Machine-learning estimates, not calculations

{"formula": "R-3m YOF(01-12) on Fm-3m CdF2(111)", "xc": "ML-estimated r2SCAN+rVV10", "ideal work of separation (W_sep) [J m⁻²]": 1.6}
{"formula": "P6/mmm TiB2 (0001) on top of P6/mmm VB2 (10-11)", "xc": "ML-estimated r2SCAN+rVV10", "ideal work of separation (W_sep) [J m⁻²]": 5.2}
{"formula": "Fm-3m NbC (100) on top of P63/mmc MnBi (10-10)", "xc": "ML-estimated r2SCAN+rVV10", "ideal work of separation (W_sep) [J m⁻²]": 0.7}
{"formula": "P6/mmm TaB2 (10-11) on top of R-3m Bi (01-12)", "xc": "ML-estimated r2SCAN+rVV10", "ideal work of separation (W_sep) [J m⁻²]": 1.3}